Surrogate-model predictions

When the Cl_{i}–Fe_{i} complex in bixbyite diindium trioxide (Ia-3) is calculated with ML-predicted hybrid DFT (HSE06) (remark: shallow levels aren't counted), the transition level above valence band (+4/+3) is 0.35 eV.

When a vacancy of Ti next to interstitial Na in rutile TiO2 (P42/mnm) is calculated with ML-predicted hybrid DFT (HSE06) (remark: shallow levels aren't counted), the transition level above valence band (+1/-1) is 1.2 eV.

We ran ML-estimated hybrid DFT (HSE06) on the Re_{Ga}–Sc_{Ga} complex in 3C-gallium monophosphide and found that its binding energy (positive if they attract) (Re_Ga(+1) + Sc_Ga(0) → Re_Ga–Sc_Ga(+1)) is 0.14 eV.

We ran ML-estimated DFT (r2SCAN) on interstitial S (S_{i}) diffusion in zinc telluride (F-43m) (zinc-blende, doubly negative) and found that its migration barrier is 1.2 eV.

When La on B's site next to interstitial vanadium (V, which isn't a vacancy) in BN (F-43m) is calculated with ML-predicted hybrid DFT (HSE06), the binding energy (positive if they attract) (between neutral defects) is 1.23 eV.

We ran ML-estimated hybrid DFT (HSE06) on the Ge_{Zn}–Na_{Zn} complex in zinc-blende ZnS (F-43m) (remark: shallow levels aren't counted) and found that its transition level above valence band (+1/-1) is 2.15 eV.

When the N_{O}–Na_{Hf} complex in monoclinic hafnium(IV) oxide (P21/c) is calculated with ML-predicted hybrid DFT (HSE06) (remark: shallow levels aren't counted), the transition level above valence band (0/-1) is 2.28 eV.

We ran ML-predicted hybrid DFT (HSE06) on the Ag_{Y}–Se_{O} complex in C-type yttrium sesquioxide and found that its binding energy (positive if they attract) (Ag_Y(+1) + Se_O(+3) → Ag_Y–Se_O(+4)) is 2.4 eV.

When Ti on Si's site next to vanadium (V, which isn't a vacancy) on C's site in 4H-SiC (P63mc) is calculated with ML-predicted hybrid DFT (HSE06), the binding energy (positive if they attract) (between neutral defects) is 0.76 eV.

When the Li_{i}–Li_{i} complex in zinc-blende gallium monoarsenide is calculated with surrogate hybrid DFT (HSE06), the binding energy (positive if they attract) (Li_i(+1) + Li_i(+1) → Li_i–Li_i(+2)) is -0.3 eV.

When Be on Mg's site next to N on O's site in MgO (Fm-3m) is calculated with estimated hybrid DFT (HSE06), the binding energy (positive if they attract) (between neutral defects) is 0.53 eV.

When the Si_{Hf}–Mn_{i} complex in ordered Hf0.5Zr0.5O2 (Pc) (ordered alloy structure) is calculated with ML-hybrid DFT (HSE06), the binding energy (positive if they attract) (Fermi level at mid-gap) is 1.57 eV.

We ran ML-predicted hybrid DFT (HSE06) on the V_{Zr}–Na_{i} complex in m-zirconium(IV) oxide (remark: shallow levels aren't counted) and found that its transition level above valence band (-1/-3) is 1.77 eV.

We ran ML-estimated hybrid DFT (HSE06) on the Mo_{W}–Si_{W} complex in 2H-tungsten(IV) sulfide (P63/mmc) (remark: shallow levels aren't counted) and found that its transition level above valence band (-1/-2) is 0.79 eV.

When the Nb_{Mo}–V_{S} complex in 2H-moly disulfide (P63/mmc) is calculated with ML-estimated hybrid DFT (HSE06), the binding energy (positive if they attract) (Nb_Mo(-1) + v_S(0) → Nb_Mo–v_S(-1)) is 0.06 eV.

When Br on O's site next to N on O's site in α-quartz SiO2 (P3221) is calculated with surrogate hybrid DFT (HSE06), the binding energy (positive if they attract) (between neutral defects) is 3.9 eV.

When the P_{Si}–Li_{i} complex in diamond cubic elemental silicon (Fd-3m) is calculated with ML-predicted hybrid DFT (HSE06) (remark: shallow levels aren't counted), the transition level above valence band (+2/0) is 0.87 eV.

We ran ML-hybrid DFT (HSE06) on the Ga_{In}–Zr_{Zn} complex in indium gallium zinc oxide (P2/m) (ordered alloy structure) and found that its binding energy (positive if they attract) (Ga_In(0) + Zr_Zn(+2) → Ga_In–Zr_Zn(+2)) is 0.07 eV.

When the Cu_{Al}–Fe_{Al} complex in alpha-aluminum(III) oxide is calculated with ML-estimated hybrid DFT (HSE06), the binding energy (positive if they attract) (Fermi level at the valence band's top) is -0.59 eV.

We ran estimated hybrid DFT (HSE06) on the Sc_{Al}–W_{Al} complex in wurtzite aluminium nitride (P63mc) (remark: shallow levels aren't counted) and found that its transition level above valence band (-1/-2) is 5.37 eV.

We ran ML-hybrid DFT (HSE06) on the Hf_{Ga}–I_{O} complex in β-gallium sesquioxide and found that its binding energy (positive if they attract) (Hf_Ga(+1) + I_O(+3) → Hf_Ga–I_O(+4)) is -1.1 eV.

We ran ML-estimated hybrid DFT (HSE06) on the Ge_{Zn}–Mn_{i} complex in zinc-blende ZnSe and found that its binding energy (positive if they attract) (Ge_Zn(+2) + Mn_i(+1) → Ge_Zn–Mn_i(+3)) is -0.61 eV.

When As on Ge's site next to interstitial N in diamond-cubic Ge (Fd-3m) is calculated with surrogate hybrid DFT (HSE06) (remark: shallow levels aren't counted), the transition level above valence band (+1/0) is 0.07 eV.

We ran surrogate hybrid DFT (HSE06) on the Nb_{Ce}–Sn_{Ce} complex in cubic ceric oxide (remark: shallow levels aren't counted) and found that its transition level above valence band (+2/+1) is 0.54 eV.